Machine-learning estimates, not calculations

## polar orthorhombic HfO2, Ta_Hf-W_Hf pair
estimated HSE06 results
binding energy (positive if they attract) (Ta_Hf(-4) + W_Hf(-4) → Ta_Hf–W_Hf(-8)): -1.08 eV

## Hf0.5Zr0.5O2 in hafnia's polar orthorhombic form, with Hf and Zr in alternate (001) planes, C_O-Fe_Hf pair
ML-HSE06 results
defect-pair binding energy for C_O(-2) + Fe_Hf(-2) → C_O–Fe_Hf(-4): -0.48 eV